Estimates, from a fitted model

For each compound: ML-estimated modulus of rigidity [gigapascals]; ML-estimated bulk modulus [GPa]; ML-estimated Debye characteristic temperature [K]; ML-estimated highest phonon frequency ω_max [cm⁻¹]
Ni4Sb8.87Sn3.13, 40 80 234 218
PrGaB2O6, 65 150 533 1272
Y3Zr4N11, 120 190 573 800
Re3C, 210 390 439 422
BaZnGeO4, 34 80 343 825
SrNd2Pt2O7, 61 150 349 654
Cr3N2, 150 270 676 634
Hf0.95Os0.05C0.982, 190 250 544 549
Mo5Si0.98Ge0.02B2, 150 280 517 584
Rb2GaP2, 11 23 195 389
TaVCr2O8, 80 130 531 907
PtMo2, 110 280 370 277
Tb2RhB2, 63 120 340 641
Sb0.75As0.25, 24 42 213 179
Mg3Ni2C4O13, 71 120 669 1457
Sc6Ge7O22, 65 160 565 940
Cs2LiNbSe4, 6.7 16 133 407
cubic VAu [#221], 62 180 270 199
Ta3InO9, 90 180 427 911
Cs3Cd14Ge2As10P3, 21 44 200 305
CsAg2I2Cl, 5.0 11 94.8 206
NaTbSnO4, 60 120 432 684
K7Nd2Br13, 7.1 14 146 187
Te6N0.1Cl1.9O11, 19 40 227 794
BaNaF3, 31 55 352 339
Co0.98Zn0.02O2H2 [P-3m1], 32 54 441 3678
HfVCo2Sb2, 68 130 337 279
Cu2Ga0.02Ge0.98Se3, 23 51 245 280
cubic Pd0.8Y0.2 [#225], 54 150 285 224
NbB1.94O0.05, 220 300 845 818
NiCo2, 80 190 462 273
Sm2Hf2O7, 90 180 459 768